Estimates for ideal, clean interfaces

{"formula": "MgCu2-type NdPt₂(100) deposited on C11b TaNi₂(112)", "xc": "ML-r2SCAN+rVV10", "work of separation [J/m²]": 3.88}
{"formula": "Ag(111)/LiCl(001) (rock salt structure)", "xc": "ML-r2SCAN+rVV10", "remark": "this method failed a lab check: a work of adhesion's change between two substrates", "work of separation [J/m²]": 0.37}
{"formula": "tetragonal Pt₂Si(112) deposited on hexagonal PdTe(101̄0)", "xc": "ML-r2SCAN+rVV10", "work of separation [J/m²]": 1.93}
{"formula": "tetragonal TiAl(001) deposited on orthorhombic WP₂(111)", "xc": "ML-r2SCAN+rVV10", "work of separation [J/m²]": 4.71}
{"formula": "orthorhombic Y₃Ge₄(001) deposited on monoclinic LuNbO₄(010)", "xc": "ML-r2SCAN+rVV10", "remark": "this method failed a lab check: work of separation", "work of separation [J/m²]": 1.27}
{"formula": "γ-Ni(100) deposited on trigonal Pd₃P₂S₈(0001)", "xc": "ML-r2SCAN+rVV10", "remark": "this method failed a lab check: work of separation", "work of separation [J/m²]": 1.24}
{"formula": "cubic PrB₆(111) deposited on trigonal CaI₂(0001)", "xc": "ML-r2SCAN+rVV10", "remark": "this method failed a lab check: work of separation", "work of separation [J/m²]": 0.24}
{"formula": "Pca21 HfO2(100) on I-42d SiO2(110)", "xc": "ML-r2SCAN+rVV10", "work of separation [J/m²]": 2.97}
{"formula": "orthorhombic ScAlN₂(010) [wurtzite (10-10)] deposited on cubic RbBr(100)", "xc": "ML-r2SCAN+rVV10", "work of separation [J/m²]": 0.94}
{"formula": "C2/c GdNbO4(010) on C2/c YNbO4(010)", "xc": "ML-r2SCAN+rVV10", "work of separation [J/m²]": 1.95}
{"formula": "cubic SrTl(110) deposited on cubic ZrOS(110)", "xc": "ML-r2SCAN+rVV10", "remark": "this method failed a lab check: work of separation", "work of separation [J/m²]": 1.39}
{"formula": "cubic VH₂(111) deposited on monoclinic Ga₄GeO₈(201̄)", "xc": "ML-r2SCAN+rVV10", "remark": "this method failed a lab check: work of separation", "work of separation [J/m²]": 1.03}
{"formula": "tetragonal V₃B₂(100) deposited on CsCl-type TiRe(100)", "xc": "ML-r2SCAN+rVV10", "work of separation [J/m²]": 7.14}
{"formula": "Fm-3m Th(110) on Fd-3m LiZn(100)", "xc": "ML-r2SCAN+rVV10", "work of separation [J/m²]": 1.71}
{"formula": "tetragonal BiOF(001) deposited on tetragonal Sr₄P₂O(101)", "xc": "ML-r2SCAN+rVV10", "work of separation [J/m²]": 0.89}
{"formula": "hexagonal K₃Sb(0001) deposited on orthorhombic LaYO₃(110)", "xc": "ML-r2SCAN+rVV10", "work of separation [J/m²]": 0.8}
{"formula": "face-centered cubic Au(111) deposited on orthorhombic ScAlO₃(100)", "xc": "ML-r2SCAN+rVV10", "remark": "this method failed a lab check: work of separation", "work of separation [J/m²]": 0.86}
{"formula": "rhombohedral Ti₈C₅(0001) deposited on rhombohedral Pt₂Te₃(0001)", "xc": "ML-r2SCAN+rVV10", "work of separation [J/m²]": 2.56}
{"formula": "orthorhombic GeF₂(011) deposited on rhombohedral TlBiTe₂(101̄4)", "xc": "ML-r2SCAN+rVV10", "work of separation [J/m²]": 0.3}
{"formula": "CrVO4-type InVO₄(011) deposited on orthorhombic MgGeN₂(010)", "xc": "ML-r2SCAN+rVV10", "work of separation [J/m²]": 1.51}
{"formula": "P6/mmm TaB2(0001) on P63/mcm Y5Ge3(10-10)", "xc": "ML-r2SCAN+rVV10", "work of separation [J/m²]": 3.59}
{"formula": "cubic CaTe(100) deposited on trigonal SrZn₂P₂(101̄1)", "xc": "ML-r2SCAN+rVV10", "work of separation [J/m²]": 0.4}
{"formula": "orthorhombic PdSi(011) deposited on L12 ThRh₃(100)", "xc": "ML-r2SCAN+rVV10", "work of separation [J/m²]": 4.73}
{"formula": "cubic LaCd(100) deposited on tetragonal Hf₅Te₄(110)", "xc": "ML-r2SCAN+rVV10", "work of separation [J/m²]": 1.51}